# A fitted model's guesses for known or invented materials (not simulated directly)

When cubic Ga32Ge8Sb3As21 [P-43m] is calculated with ML-r2SCAN, the elastic constant (C11) is 112 GPa. When trigonal ZrTiNi2Sn4 [P-3] is calculated with ML-r2SCAN, the elastic constant (C11) is 175 GPa. When hexagonal Zr3C2Rh [P6_3/mmc] is calculated with ML-r2SCAN, the elastic constant (C11) is 343 GPa. We ran ML-r2SCAN on monoclinic Na2Te2O5 [C2/c] and found that its elastic constant (C11) is 59 GPa.